Surrogate-model predictions

{"compound": "cesium lead fluoride (110) (Pm-3m) on top of CaIr2P2(10-10) (P3221)", "method": "surrogate r2SCAN+rVV10", "work of interfacial separation [J/m²]": 0.95}
{"compound": "Co2FeAl(100) (Fm-3m) on top of Co2AlSi2(01-11) (P-3m1)", "method": "surrogate r2SCAN+rVV10", "work of interfacial separation [J/m²]": 4.01}
{"compound": "P63/mmc Hf(10-10) on Fm-3m Ir(111)", "method": "surrogate r2SCAN+rVV10", "work of interfacial separation [J/m²]": 5.71}
{"compound": "HgIn(01-12) (R-3m) on top of cesium tellurium bromide (111) (Fm-3m)", "method": "surrogate r2SCAN+rVV10", "remark": "this method failed a lab check: work of separation", "work of interfacial separation [J/m²]": 0.28}
{"compound": "chromium(100) (Im-3m) on top of trichromium silicide (110) (Pm-3n)", "method": "surrogate r2SCAN+rVV10", "work of interfacial separation [J/m²]": 4.75}
{"compound": "Cu(111) on V-ended SrVO3(001) (cubic perovskite structure)", "method": "surrogate r2SCAN+rVV10", "remark": "this method has passed no lab check, and failed one on pairs that react", "work of separation (WoS) [J/m²]": 1.31}
{"compound": "boron phosphide (110) (F-43m) on top of calcium monophosphide (10-10) (P-62m)", "method": "surrogate r2SCAN+rVV10", "work of interfacial separation [J/m²]": 1.65}
{"compound": "Ba3SnO(110) (Pm-3m) on top of ZrIr3(100) (Pm-3m)", "method": "surrogate r2SCAN+rVV10", "work of interfacial separation [J/m²]": 2.17}